Machine-learning estimates, not calculations

| Formula | Symmetry | Case | Functional | Remark | Result |
|---|---|---|---|---|---|
| HfZrO4 | Pc | Ti-on-Hf substitution as a nearest neighbour of the Co_i defect, an ordered alloy | surrogate HSE06 | - | pair binding energy (Ti_Hf(-1) + Co_i(+1) → Ti_Hf–Co_i(0)) 0.57 eV |
| sinoite (Si2N2O) | - | Se_N substitution next to interstitial N | surrogate HSE06 | shallow levels aren't counted | +1/0 thermodynamic level below the CBM 5.24 eV |
| SiO2 | - | Au_i in the +3 charge state, α-quartz | ML-r2SCAN | - | migration barrier 0.61 eV |
| β-Si3N4 | P63/m | Ga on the Si sublattice and Fe at a site normally held by Si on neighbouring sites | surrogate HSE06 | - | binding energy for Fe_Si(0) + Ga_Si(-1) → Fe_Si–Ga_Si(-1) 0.15 eV |
| zinc-blende CdTe | - | C interstitial carrying total charge +4 | ML-predicted r2SCAN | - | migration energy 1.26 eV |
| h-BN | P63/mmc | lithium interstitial beside aluminum in place of one boron atom | ML-estimated HSE06 | - | fixed-charge binding energy for Al_B(0) + Li_i(+1) → Al_B–Li_i(+1) 0.54 eV |
| In0.5Ga0.5As, with In and Ga in alternate (001) planes (the real alloy is mostly random) | - | fluorine atom occupying an arsenic site beside an As_In substitution | surrogate HSE06 | - | binding energy for all-neutral constituents 1.66 eV |
| In2O3 | Ia-3 | Sn migration by the interstitial mechanism, bixbyite, charge +2 | estimated HSE06 | - | migration energy 1.37 eV |
| molybdenite (MoS2) | P63/mmc | substitutional W on the Mo sublattice next to Y at a Mo site | ML-predicted HSE06 | - | binding energy (positive if they attract) (W_Mo(0) + Y_Mo(-2) → W_Mo–Y_Mo(-2)) -0.03 eV |
| TiO2 | I41/amd | Mn atom at an interstitial site, q = +1, anatase | ML-predicted HSE06 | - | energy barrier for diffusion (excluding formation) 1.07 eV |
| tetragonal GeO2 | - | nearest-neighbor pair of a Sb_Ge substitution and a Ba atom occupying a Ge site | ML-estimated HSE06 | - | charge-conserving binding energy for Ba_Ge(-1) + Sb_Ge(+1) → Ba_Ge–Sb_Ge(0) 0.56 eV |
| Si | Fd-3m | Ti interstitial, q = -1, diamond-cubic | ML-estimated r2SCAN | - | hopping barrier for long-range diffusion 1.78 eV |